Output of a DFT surrogate for real and hypothetical materials:

We ran ML-HSE06 on MgCdHg₂Se₄ (Pc) and found that its estimated E_gap is 1.2 eV.